Estimated by a model fitted to DFT

{"formula": "monoclinic hafnium oxide", "case": "Ag–Ba complex (Ag_{Hf}–Ba_{Hf})", "xc": "estimated HSE", "remark": "shallow levels aren't counted", "transition level above valence band (-2/-3) [eV]": 1.92}